Approximate values: calculated results with some random noise added.

The binding energy Eb (neutral defects, > 0 is attractive) for the In–Hf complex (In_Ga–Hf_Ga) in monoclinic Ga₂O₃, according to approximate DFT-HSE06, is about 0.0 eV.
For the (2-/3-) CTL above the VBM for the vacancy–Ag complex (Va_Cd–Ag_Cd) in CdTe (remark: Ag_Cd–v_Cd(-3) is lower with its parts further apart; Ag_Cd–v_Cd can rearrange into a lower defect), the approximate DFT-HSE06 value is 1.56 eV.
Turning to the C–C complex (C_N–C_N) in hexagonal BN, the approximate DFT-HSE06 binding energy Eb (neutral defects, > 0 is attractive) amounts to about 0.0 eV.
For interstitial Cl at the Ge/Si(111) interface (impurity sheet density 1.95×10¹⁴ cm⁻²) (remark: another sort of site lies lower), the dopant segregation energy (interface minus Ge bulk) at the approximate DFT-r2SCAN level of theory is 0.0 eV.
Estimated ΔEc (film relative to the substrate) for Fd-3m C(100) on I4mm BaSrTi2O6(110) [perovskite (100)] (approximate r2SCAN+rVV10 with HSE06 band edges): 3.52 eV.
With exchange and correlation described by approximate PBE0, the (0/1-) CTL above the VBM for the Sc–B complex (Sc_Mg–B_Mg) in MgO is about 6.7 eV.
For the unrelaxed W_sep of a largely disordered LaRe/HfO₂ gate stack, interfacial oxygen 7 nm⁻² (remark: a learned potential made the glass), approximate DFT-r2SCAN yields 3.32 J m⁻².
The approximate DFT-r2SCAN functional places the peak energy of the highest guest-atom jump for vacancy-mediated C diffusion on the N sublattice in orthorhombic N₂OSi₂ (net charge 0) at about 5.29 eV.
Here the peak energy of the highest guest-atom jump for vacancy-mediated Si diffusion on the Ta sublattice in rock-salt CTa (remark: The lowest form has the vacancy as far from the guest as the definition allows, so they may repel, and be kept together only by the definition) is given by approximate DFT-r2SCAN as 1.35 eV.
Modelling InOCl on SnO (remark: this method failed a lab check: barrier for holes) with approximate r2SCAN+rVV10 with HSE06 band edges, one finds that the ΔEv (bottom layer relative to the top layer) is about 2.71 eV.
The ΔEv (first layer relative to the second layer) that approximate HSE06+SOC assigns to the interface of Ga₀.₈₁₂₅Al₀.₁₈₇₅N with GaN on GaN(101̄0) (remark: this method failed a lab check: barrier for holes) is about 0.00 eV.
For reference, the approximate r2SCAN+rVV10 ideal work of separation for P4/mmm TaRu(101) on P63/mmc Cr2AlC(10-10) is 3.2 J m⁻².
The approximate DFT-HSE06 number for the ΔE vs. main interface site (Si site, Si interior) of Ge in place of Si at the interface of GaP on Si(001) (1.69×10¹⁴ per cm²) is 0.03 eV.
For the E_seg per defect for the Σ5(100) twist GB of Cu with its roomy lattice site vacant, the approximate HSE06 (Ansatz, on a learned potential's structure, coarse mesh) value is -1.07 eV.
With exchange and correlation described by approximate DFT-HSE06, the migration energy along [0 1 0] for Ni migration by the interstitial mechanism in Al2O3 (C2/m, θ-phase, charge +2, unpaired electrons: 2) is about 0.3 eV.
